Estimates for ideal, clean interfaces

* cobalt aluminide (110)/ZrO2-terminated barium zirconate (001) (cubic perovskite structure) stack: ML-r2SCAN+rVV10 (remark: this method failed a lab check: a work of adhesion's change between two substrates) work of separation 1.25 J/m²
* hexagonal lithium peroxide (101̄0)/trigonal BaMg₂As₂(0001) interface: ML-r2SCAN+rVV10 work of separation 0.8 J/m²
* hexagonal PtSn(101̄0)/hexagonal hafnium(101̄1) interface: ML-r2SCAN+rVV10 work of separation 3.3 J/m²
* R-3m PdCoO2(01-12) on C2/m BiSe2(100): ML-r2SCAN+rVV10 (remark: this method failed a lab check: work of separation) work of separation 1.15 J/m²
* hexagonal copper(II) sulfide (0001)/scheelite-type calcium tungstate (112) interface: ML-r2SCAN+rVV10 (remark: this method failed a lab check: work of separation) work of separation 0.54 J/m²
* P-3m1 Ba3MgNb2O9(01-11) on Pa-3 PtAs2(110): ML-r2SCAN+rVV10 work of separation 0.8 J/m²
* orthorhombic chrome carbide (100)/cubic germanium(110) interface: ML-r2SCAN+rVV10 (remark: this method failed a lab check: work of separation) work of separation 3.22 J/m²
* B35 CoSn(0001)/B2 NdZn(111) interface: ML-r2SCAN+rVV10 work of separation 3.31 J/m²
* tetragonal dizirconium silicide (211)/WC-type zirconium monotelluride (101̄0) interface: ML-r2SCAN+rVV10 work of separation 1.48 J/m²
* orthorhombic scandium(III) telluride (001)/cubic titanium nickel tin (110) interface: ML-r2SCAN+rVV10 work of separation 2.02 J/m²
* hexagonal lithium phosphide (0001)/rhombohedral molybdenum disulfide (0001) interface: ML-r2SCAN+rVV10 work of separation 0.38 J/m²
* cubic iridium(100)/tetragonal AlGaAs₂(100) [zincblende (110)] interface: ML-r2SCAN+rVV10 (remark: this method failed a lab check: work of separation) work of separation 3.69 J/m²
* orthorhombic V₂MoO₈(010)/rhombohedral RbHoS₂(0001) interface: ML-r2SCAN+rVV10 work of separation 0.49 J/m²
* strontium(001)/Nb-terminated niobium diboride (0001) (aluminium diboride structure) stack: ML-r2SCAN+rVV10 (remark: this method has passed no lab check, and failed one on pairs that react) work of separation 1.72 J/m²
* cubic MgPd(110)/cubic indium phosphide (110) interface: ML-r2SCAN+rVV10 (remark: this method failed a lab check: work of separation) work of separation 1.43 J/m²
* hexagonal niobium nitride (101̄1)/cubic titanium nitride (100) interface: ML-r2SCAN+rVV10 work of separation 2.48 J/m²